Estimates, from a fitted model

# ML-estimated Young modulus [GPa]; ML-estimated bulk modulus [GPa]; ML-estimated Debye temperature [K]
MgAgH7N9: 27 22 320
MnCo0.18Fe1.82Si: 310 210 540
Pr5Hg3: 50 47 150
cubic Cr0.3Ni5.7 (No. 225): 220 200 470
Ba8Ag11.4AlGe33.6: 70 60 240
Pr2SrGe2: 80 53 250
Ga8C3N4: 220 160 520
Ti0.3Hf0.7Mn2: 210 150 370
HfZrTiNbNiC5: 360 250 610
Nb0.82V0.18C: 480 300 780
DyNbTcC3: 340 230 550
RuSO5: 100 49 410
Nb0.94Hf0.06C0.99: 470 300 760
TiV2S7: 55 39 310
V1.88W0.12Zr: 79 140 250
Pt0.9Au0.1: 180 270 240
hexagonal Yb7Rh3 (No. 186): 44 53 150
Fe0.98Co0.02Pd: 180 170 340
NbAg2Ge2: 120 120 260
Mo2O: 220 270 400
MgB2C2: 260 140 920
Ga2.3Ge0.7Fe: 160 110 360
CdSb2: 43 34 170
SnCO4: 100 75 410